A machine-learned model estimated all of the following values to approximate the stated functional; they are not calculations or measurements. Some random noise has been added.

For the association energy (neutral defects, positive if bound) of a silver–lanthanum defect pair (Ag$_{\mathrm{Si}}$–La$_{\mathrm{Si}}$) in zinc-blende SiGe (No. 216, ordered mixed crystal), ML-estimated DFT-HSE06 yields about 0.9 eV.
The ML-estimated DFT-HSE06 functional places the complex binding energy for neutral defects (positive means attraction) for the complex formed by a platinum-on-silicon substitution and an yttrium-on-silicon substitution in zinc-blende SiGe (F-43m, no. 216, an ordered alloy) at 1.0 eV.
For interstitial O neighboring interstitial Ti (O$_{i}$–Ti$_{i}$) in Ge, the association energy (neutral pair from neutral constituents, positive means attraction) expected from ML-estimated DFT-HSE06 is about 1.3 eV.
Turning to Ni on Si's site next to Zr on Si's site in zinc-blende SiGe (F-43m, an ordered alloy), the ML-estimated DFT-HSE06 pairing energy (neutral pair from neutral constituents, positive if bound) amounts to 1.2 eV.
For reference, the ML-estimated DFT-HSE06 total vacancy-dopant binding energy for the BAl3V cluster in Si-I (remark: all defects neutral) is 4.3 eV.
